ML estimates (not first-principles results).

Within ML-r2SCAN+rVV10, Sr2IrSb2 (#223) is found to have a Drude plasma energy ħΩ_p of 3.30 eV. Within ML-r2SCAN+rVV10, P63mc GaN(10-10) deposited on P63/mmc V2AlC(0001) (remark: this method failed a lab check) is found to have a W_sep of 3.84 J/m². La2PtGe2 (#12) was studied in ML-r²SCAN, where its elastic shear modulus equals 38.5 GPa. non-crystalline Sb26Ga7Se67 was studied in ML-r2SCAN+rVV10 (remark: a learned potential made the glass), where its gravimetric density equals 5.02 g/cm3. Within ML-r²SCAN, Li3Cu12Si4 (I-43d) is found to have a predicted VBM–CBM gap of 0.00 eV. Within ML-r2SCAN+rVV10, non-crystalline C89Si11 (density 1.867 g/cm³) (remark: a learned potential made the glass) is found to have a Young's modulus of 165 GPa. the R-3m Ge4As2Te7(0001)/I41/amd CaCrO4(100) interface was studied in ML-r2SCAN+rVV10 with HSE06 band edges, where its barrier height for holes going from Ge4As2Te7 to CaCrO4 equals 3.42 eV. the Fm-3m PbS(110)/P-3m1 BaMg2As2(0001) interface was studied in ML-r2SCAN+rVV10 with HSE06 band edges, where its barrier height for holes going from PbS to BaMg2As2 equals 0.02 eV. Antisite In on the Sc sublattice in Ba2ScInS5 (#36) was studied in ML-r2SCAN with HSE06 band edges (remark: further charges may be stable), where its (0/+) level relative to the valence band maximum equals 0.31 eV. a (0001)-oriented HfTiGe surface (#194) was studied in ML-r²SCAN, where its E_vac − EF equals 3.41 eV. PdFeGeO4 (#24) was studied in ML-r2SCAN, quasi-harmonic to first order, where its average linear CTE at 300 K (r2SCAN) equals 5.7 ×10⁻⁶ K⁻¹. Within ML-r²SCAN, YSc(BO3)2 (P21/m) (remark: without LO-TO splitting) is found to have a highest Γ-point phonon frequency of 1356 cm^-1. Within ML-r²SCAN, ZnH2 (#136) is found to have an electronic part of the relative permittivity (εel) of 5.07. BaSrLi4P2H2 (#63) was studied in ML-r²SCAN (remark: without LO-TO splitting), where its highest Γ-point phonon frequency equals 958 cm^-1. LiB(OH)4 (#14) was studied in ML-r2SCAN+rVV10 (remark: without LO-TO splitting), where its highest Γ-point phonon frequency equals 3703 cm^-1. Within ML-r2SCAN with HSE06's shift, non-crystalline 76SrO–16ZrO2–8MgO (mol%) (remark: a learned potential made the glass; this method failed a lab check) is found to have a predicted Tauc band gap of 4.34 eV.